Properties predicted by machine learning

Task: estimate the ML-r2SCAN+rVV10 result for amorphous Se27Sb52S21 (remark: a learned potential made the glass).
Answer: mean bond length 2.659 Å

Task: estimate the ML-r2SCAN+U result for VNa4SbO6 (P-42m).
Answer: mean field temperature 10.3 K